{"compound": "Rb2PuO4", "space_group": "I4/mmm", "method": "ML-HSE06", "estimated E_g [eV]": 2.5}
{"compound": "hexagonal As2Sc5Sn", "space_group": "P63/mcm, No. 193", "method": "ML-HSE06", "estimated E_g [eV]": 0.0}
{"compound": "trigonal Al15Ge16O48P", "space_group": "P312, No. 149", "method": "ML-HSE06", "estimated E_g [eV]": 4.3}
{"compound": "rhombohedral CaCr3O24Se6", "space_group": "R3, No. 146", "method": "ML-HSE06", "estimated E_g [eV]": 1.8}
{"compound": "Hf3In6PtC2", "space_group": "I-4m2", "method": "ML-HSE06", "estimated E_g [eV]": 0.0}
{"compound": "rhombohedral BaCl6Si", "space_group": "R-3, No. 148", "method": "ML-GW (G0W0 from r2SCAN)", "estimated E_g [eV]": 6.9}
{"compound": "monoclinic Br3Cl2Fr6", "space_group": "C2/m, No. 12", "method": "ML-HSE06", "estimated E_g [eV]": 0.0}
{"compound": "triclinic Be5Mg12S12Se6Sn", "space_group": "P1, No. 1", "method": "ML-DD-r2SCANH with spin-orbit coupling", "estimated E_g [eV]": 3.1}
{"compound": "Na2PMnCl6", "space_group": "P1", "method": "ML-HSE06", "estimated E_g [eV]": 3.2}
{"compound": "monoclinic Au2HgSe3SiTe", "space_group": "P21/m, No. 11", "method": "ML-HSE06", "estimated E_g [eV]": 1.3}
{"compound": "triclinic Sb2S3 (diantimony trisulfide)", "space_group": "P-1, No. 2", "method": "ML-GW (G0W0 from r2SCAN)", "estimated E_g [eV]": 2.8}
{"compound": "trigonal SiN (silicon mononitride)", "space_group": "P31c, No. 159", "method": "ML-HSEsol", "estimated E_g [eV]": 2.7}
{"compound": "orthorhombic FI6Li4Mn", "space_group": "Pca21, No. 29", "method": "ML-HSE06", "estimated E_g [eV]": 0.1}
{"compound": "orthorhombic Al3Ga3Ni6S17Te4Zr2", "space_group": "Fmm2, No. 42", "method": "ML-HSE06 with spin-orbit coupling", "estimated E_g [eV]": 0.7}
{"compound": "orthorhombic Ge3Ni3O12V2", "space_group": "Ima2, No. 46", "method": "ML-HSE06", "estimated E_g [eV]": 3.0}
{"compound": "monoclinic CaCrMgNaO12Si4", "space_group": "C2, No. 5", "method": "ML-HSE06", "estimated E_g [eV]": 5.2}
{"compound": "monoclinic GeSc3Se2", "space_group": "C2/m, No. 12", "method": "ML-HSE06", "estimated E_g [eV]": 0.0}
{"compound": "orthorhombic Ca3KNbS10Zr2", "space_group": "Amm2, No. 38", "method": "ML-HSE06", "estimated E_g [eV]": 1.6}
{"compound": "CoCrTlO6", "space_group": "P42nm", "method": "ML-HSE06", "estimated E_g [eV]": 1.5}
{"compound": "tetragonal GeOSc", "space_group": "P4/nmm, No. 129", "method": "ML-HSE06", "estimated E_g [eV]": 0.0}
{"compound": "monoclinic C3O5", "space_group": "P2/c, No. 13", "method": "ML-HSE06", "estimated E_g [eV]": 5.1}
{"compound": "rhombohedral O6SbVZn2", "space_group": "R3, No. 146", "method": "ML-HSE06", "estimated E_g [eV]": 2.7}
{"compound": "Na7RbPb8O12", "space_group": "P1", "method": "ML-HSE06", "estimated E_g [eV]": 2.3}
{"compound": "monoclinic Cs3O7RbV2", "space_group": "C2/m, No. 12", "method": "ML-G0W0 with spin-orbit coupling", "estimated E_g [eV]": 6.4}
{"compound": "rhombohedral PuRbSeTe", "space_group": "R3m, No. 160", "method": "ML-HSE06", "estimated E_g [eV]": 1.6}
{"compound": "monoclinic AuLaS3Sr", "space_group": "P21/m, No. 11", "method": "ML-HSE06", "estimated E_g [eV]": 0.8}
{"compound": "monoclinic FHSeSi", "space_group": "Pm, No. 6", "method": "ML-HSE06", "estimated E_g [eV]": 4.5}
{"compound": "SrZn13S14", "space_group": "P3", "method": "ML-HSE06", "estimated E_g [eV]": 3.2}
{"compound": "rhombohedral BiMg2O6Tl", "space_group": "R3, No. 146", "method": "ML-HSE06", "estimated E_g [eV]": 2.0}
{"compound": "orthorhombic AlF5Mg", "space_group": "P212121, No. 19", "method": "ML-HSE06", "estimated E_g [eV]": 9.9}
{"compound": "Sr3Nd4O9", "space_group": "Cc", "method": "ML-PBE0", "remark": "4f levels left out", "estimated E_g [eV]": 5.9}
{"compound": "orthorhombic Ag3F6In", "space_group": "Cmmm, No. 65", "method": "ML-HSE06", "estimated E_g [eV]": 2.3}